Learned estimates of DFT results for possibly hypothetical materials (not calculations)

We ran ML-r²SCAN with HSE06 band edges on P vacancy in AgSnSiP3 in Cm (remark: further charges may be stable) and found that its (0/-) CTL below the CBM is 0.32 eV.
We ran ML-r²SCAN with HSE06 band edges on carbon at the selenium position (CSe) in Zn3Se2S in Cc (remark: further charges may be stable) and found that its (0/-) CTL below the CBM is 2.07 eV.